Estimates from a network trained on simulations for materials that may not exist (not simulated directly).

With ML-DFT (r2SCAN), we obtain for Ba2Nb2Al4AgPd (P-6m2) a largest principal value of ωp of 2.95 eV. With ML-r2SCAN+rVV10, we obtain for K4CrB4Mo2S12 (P42/nmc) a magnetisation μ0M of 0.005 T. With ML-r2SCAN+rVV10, we obtain for BaYAgS2Se (Cmcm) a second-order elastic constant C33 of 100 GPa. Calculations on LiSi3N4 (Cmc21) with ML-DFT (r2SCAN) yield a r2SCAN gap without SOC of 3.69 eV. With ML-DFT (r2SCAN), we obtain for HfZr7Ga14Si8As2 (P4/n) a Poisson coefficient of 0.243. With ML-r2SCAN+U and HSE06, we obtain for Na14Ge2O9 (P-3) a highest polar LO phonon frequency of 634 cm-1. Calculations on Sn3As4 (I-42m) with ML-r2SCAN+rVV10 yield an energy separation to the next conduction band of 0.20 eV. With ML-hybrid DFT (HSE06), we obtain for Ba6Co5O15 (C2/c) a magnetisation μ0M of 0.019 T.